Machine-learning estimates, not calculations

ML-r2SCAN+rVV10 run on film of BaAgSb (11-20) [P63/mmc] on CaCd2Sb2 (0001) [P-3m1] finished: work of separation per unit area = 0.99 J m⁻²
ML-r2SCAN+rVV10 run on film of ScSe (100) [Fm-3m] on Ta2GaC (0001) [P63/mmc] finished: work of separation per unit area = 2.25 J m⁻²
ML-r2SCAN+rVV10 run on film of MoS2 (0001) [R3m] on MgBr2 (0001) [P-3m1] finished: work of separation per unit area = 0.22 J m⁻²
ML-r2SCAN+rVV10 run on P6/mmm MgB2(10-10) on P42/nmc HfO2(101) (remark: this method failed a lab check: work of separation) finished: work of separation per unit area = 2.43 J m⁻²